Surrogate-model predictions

Task: estimate the estimated r²SCAN+rVV10 result for Pm-3m HoTl(110) on Pnma PtSi(101).
Answer: separation work 2.81 J/m²

Task: estimate the estimated r²SCAN+rVV10 result for Cu3Au(110) on NdGa2(0001).
Answer: separation work 2.96 J/m²

Q: What does estimated r²SCAN+rVV10 give for Fe4N(111) on Cu3Al(100)?
A: The separation work is 3.95 J/m².

Task: estimate the estimated r²SCAN+rVV10 result for SrMg(111) on trigonal GeO2(10-10) (remark: this method failed a lab check: work of separation).
Answer: separation work 3.93 J/m²

Task: estimate the estimated r²SCAN+rVV10 result for LuPd(110) on CuBSe2(101) (remark: this method failed a lab check: work of separation).
Answer: separation work 1.91 J/m²

Q: What does estimated r²SCAN+rVV10 give for P6/mmm HfB2(0001) on Fm-3m ThO2(110) (remark: this method failed a lab check: work of separation)?
A: The separation work is 1.43 J/m².

Q: What does estimated r²SCAN+rVV10 give for GaGeTe(0001) on ScVO4(100)?
A: The separation work is 0.32 J/m².

Q: What does estimated r²SCAN+rVV10 give for HoTl(111) on HfB2(0001)?
A: The separation work is 3.75 J/m².